Every entry in this file is a machine-learned estimate of what the listed functional would return, not a calculated or measured result. Some random noise has been added.

This section concerns the Ti_i defect at the interface between ErSi (CrB type) and Si(110) (remark: an idealized interface), whose interfacial segregation energy (energy at the preferred interface site, taking the semiconductor interior as zero) in estimated r2SCAN meta-GGA is -1.0 eV.
Going by estimated HSE06 hybrid DFT, the E_b (neutral pair from neutral constituents, energy released on pairing) for a Hᵢ-C_{As} pair in zincblende AlAs should be about 2.70 eV.
We consider a vacancy of Sr next to Ta on Sr's site in tetragonal SrTiO3 (I4/mcm), for which the estimated HSE06 hybrid DFT binding energy (positive if they attract) (between neutral defects) is 4.0 eV.
In estimated HSE06 hybrid DFT, the Eb (neutral defects, energy cost of separating the pair) associated with Ru on W's site next to interstitial Zr in 2H-WS2 (P63/mmc) is 1.6 eV.
Using estimated r²SCAN+rVV10, we find that the relaxed work of separation (impurity left on the energetically preferred surface) for B-terminated aluminium diboride-type TaB2(0001) covered first with 10.8 N atoms per square nanometre and then with Cu(111) (remark: this method has passed no lab check, and failed one on pairs that react) is 0.65 J/m^2.
The estimated HSE06 hybrid DFT functional places the binding energy (neutral defects, positive = bound) for the complex formed by chromium on the silicon site and phosphorus on the germanium site in zinc-blende Si0.5Ge0.5 (chemically ordered alloy) at 2.0 eV.
Next is the $\mathrm{Cd_{Ge}}$-$\mathrm{La_{Ge}}$ complex in α-Ge, where estimated HSE06 hybrid DFT puts the pairing energy (> 0 is attractive) for neutral defects at 1.4 eV.
